| Formula | Symmetry | Method | Valence-band spin-splitting constant [eV Å] |
|---|---|---|---|
| K5Rb3F8 | R-3m | ML-r²SCAN + spin-orbit coupling | 0.0000 |
| Ag2PuTeO6 | Fm-3m | ML-r²SCAN + spin-orbit coupling | 0.0000 |